Estimated by a model fitted to DFT

Compound & Theory & Remark & Work of separation [J/m²] \\
\hline
cubic Cu$_{3}$Au (111)/rhombohedral Ba$_{3}$Nb$_{2}$O$_{8}$ (0001) junction & surrogate r²SCAN+rVV10 & this method failed a lab check: work of separation & 0.45 \\
cubic Ta (100)/orthorhombic PtGe (011) junction & surrogate r²SCAN+rVV10 & - & 3.82 \\